Predictions of a model fitted to DFT for possibly hypothetical materials (not first-principles results)

Calculations on orthorhombic ZnHg2S3 (Cmc21) with ML-r2SCAN yield a high-frequency dielectric constant ε∞ of 7.73.
Calculations on amorphous Si60Zn32Sr8 oxide with ML-r2SCAN with HSE06's shift (remark: a learned potential made the glass; this method failed a lab check) yield a predicted Tauc gap energy ET of 4.72 eV.
With ML-r2SCAN, quasi-harmonic to first order, we obtain for tetragonal Ni8Ge (I4/mmm) a mean linear thermal expansion coefficient at 300 K from r2SCAN of 11.9 ppm/°C.
Calculations on Y5Hf2N7 (C2/m) with ML-r2SCAN yield a modulus of elasticity in shear of 148 GPa.
With ML-r2SCAN, we obtain for a-Sn0.62Si0.24Ga0.11Zn0.03O1.92 (remark: a learned potential made the glass) a total dielectric constant (electronic + ionic) of 11.4.
With ML-HSE06 + SOC, we obtain for In0.5Al0.5As/In0.75Al0.25As on InP(001) (remark: this method failed a lab check) a valence-band offset (In0.5Al0.5As minus In0.75Al0.25As) of -0.21 eV.
With ML-r2SCAN, we obtain for monoclinic Yb2O4 (C2/m) a high-frequency dielectric constant ε∞ of 4.87.
With ML-r2SCAN, we obtain for orthorhombic YGe3N5 (Pna21) a formation enthalpy of -0.54 eV atom⁻¹.